| crystal | functional | estimated bandgap of the first layer [eV] |
|---|---|---|
| Ga$_{0.75}$Al$_{0.25}$As/Al$_{0.75}$Ga$_{0.25}$As$_{0.75}$Sb$_{0.25}$ heterojunction on GaAs(001) | ML-HSE06 + spin-orbit coupling | 1.62 |
| In$_{0.5}$Ga$_{0.5}$As$_{0.3125}$P$_{0.6875}$/In$_{0.1875}$Al$_{0.8125}$As$_{0.25}$P$_{0.625}$Sb$_{0.125}$ heterojunction on InP(001) | ML-HSE06 + spin-orbit coupling | 1.14 |
| InAs0.75P0.25/InAs0.3125P0.6875 on InP(001) | ML-HSE06 + spin-orbit coupling | 0.57 |
| In$_{0.5}$Ga$_{0.5}$As$_{0.5}$Sb$_{0.5}$/Al$_{0.375}$In$_{0.625}$P heterojunction on InAs(001) | ML-HSE06 + spin-orbit coupling | 0.342 |
| Ge$_{0.90625}$Si$_{0.09375}$/AlP$_{0.9375}$As$_{0.0625}$ heterojunction on GaP(001) | ML-HSE06 + spin-orbit coupling | 0.69 |
| Al$_{0.8125}$In$_{0.1875}$As/Zn$_{0.8125}$Mg$_{0.1875}$S$_{0.6875}$Te$_{0.3125}$ heterojunction on GaAs(110) | ML-HSE06 + spin-orbit coupling | 1.76 |
| Ga$_{0.875}$In$_{0.125}$Sb/Mg$_{0.625}$Cd$_{0.375}$Se heterojunction on InP(110) | ML-HSE06 + spin-orbit coupling | 0.421 |
| Hg0.0625Mg0.9375Te/In0.5Al0.5As on InP(001) | ML-HSE06 + spin-orbit coupling | 1.81 |
| Al0.6875Ga0.3125As0.75Sb0.25/AlAs0.3125Sb0.6875 on InAs(001) | ML-HSE06 + spin-orbit coupling | 1.01 |
| Ga$_{0.8125}$In$_{0.1875}$N/ZnO heterojunction on GaN(0001) | ML-HSE06 + spin-orbit coupling | 2.36 |
| In0.5Ga0.5P/Zn0.125Mg0.875S0.75Te0.25 on GaAs0.75Sb0.25(001) | ML-HSE06 + spin-orbit coupling | 1.70 |
| In$_{0.625}$Al$_{0.375}$As$_{0.3125}$Sb$_{0.6875}$/Mg$_{0.5625}$Hg$_{0.4375}$Te heterojunction on In$_{0.3125}$Al$_{0.6875}$Sb(001) | ML-HSE06 + spin-orbit coupling | 0.57 |
| AlP$_{0.0625}$As$_{0.9375}$/ZnSe$_{0.5625}$S$_{0.4375}$ heterojunction on In$_{0.5625}$Ga$_{0.4375}$P(001) | ML-HSE06 + spin-orbit coupling | 1.99 |
| In0.75Al0.1875Ga0.0625P/In0.25Al0.75As on GaAs(001) | ML-HSE06 + spin-orbit coupling | 1.90 |
| In0.25Al0.75As/MgS on Hg0.5625Zn0.4375S(110) | ML-HSE06 + spin-orbit coupling | 1.70 |
| GaAs/In$_{0.1875}$Al$_{0.25}$Ga$_{0.5625}$As$_{0.9375}$Sb$_{0.0625}$ heterojunction on GaAs(001) | ML-HSE06 + spin-orbit coupling | 1.30 |
| AlP$_{0.125}$As$_{0.875}$/AlP$_{0.4375}$As$_{0.5625}$ heterojunction on Ge(001) | ML-HSE06 + spin-orbit coupling | 1.90 |
| CdSe/AlSb$_{0.6875}$As$_{0.3125}$ heterojunction on MgTe(001) | ML-HSE06 + spin-orbit coupling | 0.92 |
| ZnO/Al$_{0.8125}$In$_{0.1875}$N heterojunction on ZnO(10−10) | ML-HSE06 + spin-orbit coupling | 2.54 |
| GaSb$_{0.8125}$As$_{0.1875}$/Al$_{0.9375}$Ga$_{0.0625}$As$_{0.125}$Sb$_{0.875}$ heterojunction on InSb(110) | ML-HSE06 + spin-orbit coupling | 0.075 |
| Al$_{0.5}$In$_{0.5}$As/CdS heterojunction on InP(001) | ML-HSE06 + spin-orbit coupling | 1.46 |
| Zn$_{0.75}$Cd$_{0.25}$Se$_{0.6875}$Te$_{0.3125}$/Ga$_{0.25}$In$_{0.75}$P heterojunction on In$_{0.625}$Al$_{0.375}$As(001) | ML-HSE06 + spin-orbit coupling | 1.57 |
| AlP$_{0.625}$As$_{0.375}$/Al$_{0.1875}$Ga$_{0.8125}$As$_{0.5}$P$_{0.5}$ heterojunction on GaAs(001) | ML-HSE06 + spin-orbit coupling | 1.89 |
| In$_{0.5625}$Al$_{0.1875}$Ga$_{0.25}$As$_{0.625}$P$_{0.375}$/Ga$_{0.5}$In$_{0.5}$As heterojunction on InP(110) | ML-HSE06 + spin-orbit coupling | 1.14 |
| Ga$_{0.6875}$In$_{0.3125}$P/InSb$_{0.1875}$As$_{0.8125}$ heterojunction on GaAs(001) | ML-HSE06 + spin-orbit coupling | 1.93 |
| InP$_{0.6875}$As$_{0.3125}$/Ge heterojunction on ZnSe(110) | ML-HSE06 + spin-orbit coupling | 0.99 |
| GaSb$_{0.75}$As$_{0.25}$/GaAs heterojunction on GaAs(001) | ML-HSE06 + spin-orbit coupling | 0.59 |
| Zn0.5Cd0.5Se/Al0.125Ga0.875As0.625Sb0.375 on InP(001) | ML-HSE06 + spin-orbit coupling | 1.73 |
| GaSb$_{0.9375}$As$_{0.0625}$/GaSb$_{0.875}$As$_{0.125}$ heterojunction on InAs(001) | ML-HSE06 + spin-orbit coupling | 0.535 |
| Ga$_{0.6875}$Al$_{0.3125}$As/Al$_{0.75}$Ga$_{0.25}$As$_{0.875}$Sb$_{0.125}$ heterojunction on In$_{0.125}$Ga$_{0.875}$As(001) | ML-HSE06 + spin-orbit coupling | 1.59 |
| Ga$_{0.875}$Al$_{0.125}$As/Ga$_{0.125}$In$_{0.875}$P heterojunction on In$_{0.875}$Ga$_{0.125}$P(110) | ML-HSE06 + spin-orbit coupling | 0.83 |
| In$_{0.5}$Al$_{0.1875}$Ga$_{0.3125}$As/InSb$_{0.125}$As$_{0.875}$ heterojunction on InP(001) | ML-HSE06 + spin-orbit coupling | 0.91 |